Machine-learning estimates, not calculations

formula & method & remark & interfacial work of separation [J/m2] \\
\hline
film of CsCl(100) on ZnAl₂O₄(100) & ML-predicted r2SCAN+rVV10 & - & 1.24 \\
film of Bi(0001) on CdBr₂(0001) [4H polytype] & ML-predicted r2SCAN+rVV10 & this method failed a lab check: work of separation & 0.23 \\
film of BaF₂(110) on LaTaO₄(001) & ML-predicted r2SCAN+rVV10 & - & 0.89 \\
film of Al₅C₃N(0001) on InSe(0001) (P6̄m2) & ML-predicted r2SCAN+rVV10 & - & 0.27 \\
film of Bi₃Se₄(0001) on Cu₂CdGeTe₄(110) & ML-predicted r2SCAN+rVV10 & this method failed a lab check: work of separation & 0.38 \\
P4/mmm TiAlN2(110) [rock salt (100)] on F-43m SiC(110) & ML-predicted r2SCAN+rVV10 & this method failed a lab check: work of separation & 2.01 \\
Zr-terminated SrZrO₃(010)–Pt(001) interface & ML-predicted r2SCAN+rVV10 & this method failed a lab check: a work of adhesion's change between two substrates & 1.59 \\
F-43m CdTe(100) on P42/mnm MnF2(110) & ML-predicted r2SCAN+rVV10 & - & 0.48 \\
CuPd(110) on ReO3(110) (rhenium trioxide structure) & ML-predicted r2SCAN+rVV10 & this method has passed no lab check, and failed one on pairs that react & 0.91 \\
C2/m Nb2Se(100) on F-43m BAs(110) & ML-predicted r2SCAN+rVV10 & this method failed a lab check: work of separation & 1.84 \\
film of LaPb₃(111) on Co₂FeAl(111) & ML-predicted r2SCAN+rVV10 & - & 2.49 \\
film of Cr₅B₃(112) on tetragonal YSi₂(101) & ML-predicted r2SCAN+rVV10 & - & 3.64 \\
film of LiPd(0001) on K₂S(111) & ML-predicted r2SCAN+rVV10 & this method failed a lab check: work of separation & 0.46 \\
Fm-3m ScAs(100) on P4/nmm ZrSiSe(001) & ML-predicted r2SCAN+rVV10 & - & 0.37 \\
film of PdCu₃(100) on PtCoO₂(0001) & ML-predicted r2SCAN+rVV10 & - & 4.87 \\
Im-3m W(110) on R-3m RbHoSe2(0001) & ML-predicted r2SCAN+rVV10 & this method failed a lab check: work of separation & 0.33 \\
film of Mo(111) on CoAl(110) & ML-predicted r2SCAN+rVV10 & - & 4.2 \\
film of LiTl(110) on CuTe(001) & ML-predicted r2SCAN+rVV10 & - & 0.7 \\
Pm-3m LaSn3(110) on I41/a CaWO4(112) & ML-predicted r2SCAN+rVV10 & this method failed a lab check: work of separation & 0.86 \\
Fm-3m TaN(100) on Pm-3m Rb3AuO(110) & ML-predicted r2SCAN+rVV10 & this method failed a lab check: work of separation & 0.36 \\
film of NiSb(101̄1) on hexagonal BN(0001) & ML-predicted r2SCAN+rVV10 & this method failed a lab check: work of separation & 0.59 \\
film of AgCd₂GaS₄(100) on SiC(100) (F4̄3m) & ML-predicted r2SCAN+rVV10 & - & 2.48 \\
film of HfB₂(101̄1) on Bi(011̄2) & ML-predicted r2SCAN+rVV10 & - & 1.76 \\
Si-terminated Ti₃SiC₂(0001)–Na(110) interface & ML-predicted r2SCAN+rVV10 & this method has passed no lab check, and failed one on pairs that react & 1.37 \\
film of YB₂(101̄1) on In(001) & ML-predicted r2SCAN+rVV10 & - & 1.84 \\
film of Ti₂O₃(0001) on Xe(110) & ML-predicted r2SCAN+rVV10 & this method failed a lab check: work of separation & 0.15 \\
film of IrSi(011) on KYS₂(0001) & ML-predicted r2SCAN+rVV10 & this method failed a lab check: work of separation & 0.41 \\
film of ZrRh₃(110) on HoMg(100) & ML-predicted r2SCAN+rVV10 & - & 4.32 \\
R-3m PdCoO2(0001) on I4/mcm Mo5Si3(101) & ML-predicted r2SCAN+rVV10 & - & 5.46 \\
film of LiGa(110) on CaAg(111) & ML-predicted r2SCAN+rVV10 & - & 1.36 \\
film of SrO(100) on FeSe₂(101) & ML-predicted r2SCAN+rVV10 & - & 0.48 \\
I4/mmm TiH2(112) on Pm-3m MgPd(111) & ML-predicted r2SCAN+rVV10 & - & 2.27 \\